Surrogate-model predictions

Within estimated HSE06, a complex of one Li atom in an interstitial position and N at a site normally held by O at nearest-neighbour separation in bixbyite Sc2O3 is found to have a binding energy associated with N_O(+4) + Li_i(+1) → N_O–Li_i(+5) of -0.68 eV.
Within ML-predicted HSE06, As replacing an Al atom next to a Fe_i interstitial in wurtzite AlN (remark: shallow levels aren't counted) is found to have a thermodynamic charge transition level (0/-1) from the valence band of 4.71 eV.
Within surrogate HSE06, sulfur replacing an oxygen atom beside a Ga_La substitution in hexagonal La2O3 is found to have a binding energy (positive if they attract) (between neutral defects) of 1.24 eV.
The nearest-neighbour configuration of Sr occupying one Ga site and substitutional Mo on the Ga site in beta-Ga2O3 was studied in ML-estimated HSE06 (remark: shallow levels aren't counted), where its transition level above valence band (+1/0) equals 2.42 eV.
Within ML-HSE06, the nearest-neighbour pair of a single Cd atom replacing Hf and Nb on the Hf sublattice in baddeleyite-type HfO2 (remark: shallow levels aren't counted) is found to have a -1/-2 level relative to the VBM of 4.27 eV.
Within estimated HSE06, Fe on Si's site next to Ga on Si's site in β-Si3N4 is found to have a binding energy of the -1 complex of 0.15 eV.
Within ML-predicted HSE06, a complex of substitutional Bi on the Si sublattice and an extra, interstitial Cr atom in silicon (remark: shallow levels aren't counted) is found to have a thermodynamic charge transition level (+2/+1) from the valence band of 0.53 eV.
Within ML-HSE06, the 1NN complex of an interstitial O atom with the Mg-on-C substitution in diamond (remark: shallow levels aren't counted) is found to have a E_C − ε(+1/0) of 4.09 eV.